Surrogate-model predictions

compound; theory; remark; work of separation W_sep [J/m^2]
cubic LaB6(111) grown on cubic Ti3InN(100); ML-estimated r2SCAN+rVV10; -; 2.46
hexagonal Mg(0001) grown on tetragonal TiAl(110); ML-estimated r2SCAN+rVV10; -; 1.91
cubic Rb2S(110) grown on orthorhombic CaTiO3(010); ML-estimated r2SCAN+rVV10; -; 0.62
rhombohedral PdCoO2(01-12) grown on cubic Ni(111); ML-estimated r2SCAN+rVV10; -; 2.67
tetragonal Mg2NF(001) grown on cubic PbSe(100); ML-estimated r2SCAN+rVV10; -; 1.11
hexagonal Na3As(0001) grown on rhombohedral Ba3V2O8(0001); ML-estimated r2SCAN+rVV10; -; 0.83
tetragonal In(001) grown on orthorhombic Nb2C(100); ML-estimated r2SCAN+rVV10; -; 2.78
orthorhombic ZrSi2(001) grown on cubic Fe(110); ML-estimated r2SCAN+rVV10; -; 3.78
P4/nmm BaHfN2(001) on R-3 NaBiO3(0001); ML-estimated r2SCAN+rVV10; -; 1.3
cubic AuZn(110) grown on cubic InAs(110); ML-estimated r2SCAN+rVV10; this method failed a lab check: work of separation; 1.11
C2/m TaSb2(001) on F-43m YNiSb(110); ML-estimated r2SCAN+rVV10; this method failed a lab check: work of separation; 2.27
orthorhombic Cr3C(011) grown on hexagonal Nb2GaC(0001); ML-estimated r2SCAN+rVV10; -; 5.2